Surrogate-model predictions for possibly hypothetical materials:

Task: estimate the ML-r2SCAN meta-GGA result for AlN(0001) with a ScGa overlayer.
Answer: interfacial energy 1.49 J m-2

Q: What does ML-r²SCAN+rVV10 with HSE06 band edges give for samarium at the magnesium position in ordered Mg₀.₅Cd₀.₅Te in No. 26 (remark: further charges may be stable; 4f levels left out)?
A: The acceptor level (0/−1) above Ev is 2.37 eV.

Q: What does ML-r²SCAN+rVV10 with HSE06 band edges give for a film of Cu(111) on CaMg2As2(0001), fit 3 (remark: this method failed a lab check)?
A: The Schottky barrier Φn is 0.85 eV.

Q: What does ML-r2SCAN meta-GGA give for the (0 0 1) facet of tetragonal KNi4Ba4 in I4/m, no. 87?
A: The surface energy per unit area is 0.19 J m-2.

Task: estimate the ML-r²SCAN+rVV10 result for Cu2CdSnTe4(001) covered by rock-salt NbN(100) (remark: this method failed a lab check).
Answer: interfacial work of separation 0.94 J m-2

Q: What does ML-r2SCAN meta-GGA give for tetragonal Sr2SeF2 in I4/mmm, no. 139?
A: The me* is 0.65 mₑ.

Q: What does ML-r2SCAN meta-GGA give for BaPdSi in P213?
A: The Drude plasma frequency is 2.22 eV.

Task: estimate the ML-r2SCAN meta-GGA result for monoclinic LaY7O12 in C2/c, no. 15.
Answer: αV/3 at 300 K 6.7 10⁻⁶/K

Q: What does ML-r²SCAN+rVV10 give for amorphous Si77Cu23 oxide (remark: a learned potential made the glass)?
A: The density (d) is 2.63 g/cc.

Task: estimate the ML-r2SCAN meta-GGA result for TlAlO3 in C2/m.
Answer: B0 153 GPa

Task: estimate the ML-r2SCAN meta-GGA result for the (3 1 0) facet of tetragonal Li8SnAl4 in I4/mmm, no. 139.
Answer: surface energy per unit area 0.75 J m-2

Task: estimate the ML-DFT (PBEsol) result for the (0 1 0) facet of orthorhombic RbPtAg in Aem2, no. 39.
Answer: work function φ 2.74 eV